# Predictions of a model fitted to DFT for materials that may not exist (not calculations)

| crystal | space group | case | theory | directionally averaged tensile surface stress [N/m] |
|---|---|---|---|---|
| Hf2S6Se3Sn3Zr | Pnma, No. 62 | (102) face | ML-r²SCAN+rVV10 | 0.27 |